Machine-learning estimates, not calculations

Compound & Functional & Remark & Result \\
\hline
orthorhombic Sr$_{2}$Nb$_{2}$O$_{7}$ (010) with an antifluorite Ir$_{2}$P (110) overlayer & ML-estimated r²SCAN+rVV10 & this method failed a lab check: work of separation & work of separation per unit area 1 J m-2 \\
AgMg(110) on YB2(10−11) (aluminium diboride structure) & ML-estimated r²SCAN+rVV10 & this method has passed no lab check, and failed one on pairs that react & interface separation energy 1.9 J m-2 \\
tetragonal Nb$_{5}$Si$_{3}$ (110) with an orthorhombic Ni$_{2}$Ge (100) overlayer & ML-estimated r²SCAN+rVV10 & - & work of separation per unit area 4 J m-2 \\
cubic ZnS (100) with a bcc K (110) overlayer & ML-estimated r²SCAN+rVV10 & this method failed a lab check: work of separation & work of separation per unit area 0.9 J m-2 \\
rock-salt LiF (100) with an orthorhombic IrSi (011) overlayer & ML-estimated r²SCAN+rVV10 & this method failed a lab check: work of separation & work of separation per unit area 0.6 J m-2 \\
cubic TiW (100) [bcc (100)] with a TaN (10$\bar{1}$0) (P$\bar{6}$m2) overlayer & ML-estimated r²SCAN+rVV10 & - & work of separation per unit area 3.5 J m-2 \\
trigonal Tm$_{2}$O$_{2}$S (0001) with a β-FeSi$_{2}$ (110) overlayer & ML-estimated r²SCAN+rVV10 & - & work of separation per unit area 1.8 J m-2 \\
cubic Rb₂PtCl₆(100)/polar orthorhombic ZrO₂(100) & ML-estimated r²SCAN+rVV10 & - & work of separation per unit area 0.3 J m-2 \\
Os (0001)/β-gallia-type Ga$_{2}$O$_{3}$ (010) interface & ML-estimated r²SCAN+rVV10 & this method failed a lab check: a work of adhesion's change between two substrates & interface separation energy 2.2 J m-2 \\
rhombohedral RbNdSe$_{2}$ (10$\bar{1}$1) with a tetragonal NbP (001) overlayer & ML-estimated r²SCAN+rVV10 & this method failed a lab check: work of separation & work of separation per unit area 1.3 J m-2 \\
R-3m B6P(10-11) on Pm-3m CsAu(110) & ML-estimated r²SCAN+rVV10 & - & work of separation per unit area 1.1 J m-2 \\
C15 YNi$_{2}$ (100) with a cubic FeRh (111) overlayer & ML-estimated r²SCAN+rVV10 & - & work of separation per unit area 3.8 J m-2 \\
tetragonal CuAu (110) with an orthorhombic YGe (010) overlayer & ML-estimated r²SCAN+rVV10 & - & work of separation per unit area 2.5 J m-2 \\
hexagonal InN (10$\bar{1}$0) with a stannite Ag$_{2}$ZnSnS$_{4}$ (001) overlayer & ML-estimated r²SCAN+rVV10 & - & work of separation per unit area 0.9 J m-2 \\
CuZn (110)/TaN-terminated ε-TaN-type TaN (11$\bar{2}$1) interface & ML-estimated r²SCAN+rVV10 & this method has passed no lab check, and failed one on pairs that react & interface separation energy 2.5 J m-2 \\
anti-Ruddlesden–Popper Ca$_{4}$Bi$_{2}$O (001) with a tetragonal TaP (103) overlayer & ML-estimated r²SCAN+rVV10 & this method failed a lab check: work of separation & work of separation per unit area 1 J m-2 \\